Estimates, from a fitted model

For each compound: ML-estimated Young modulus [GPa]; ML-estimated bulk modulus [gigapascals]
RhCoSb: 160 170
C4 Mn1 N1 Ti4: 400 244
K3ErMn2: 13 11.5
B3 Ni1 V1: 410 250
KBTe2O6: 52 35.6
H4 N1 O4 Zr1: 53 43.2
B4 Mo1 Rh2: 360 276
C3 Cu2 Hf2: 240 182
Cu3 Ge2 Ir2: 150 178
As1 Ga1 H6 Li1 (P212121): 23 12.2
FePd0.5Ag0.5: 140 136
Ni4Sb5.3Sn6.7 (Im-3): 110 87
Pb2 S27 Si6 Sn2 Yb6: 56 46.0
Na2ZnN4O8 (Pna21): 36 28.5
F7 Na1 Y2: 100 83
BFe0.47Mn0.53: 360 226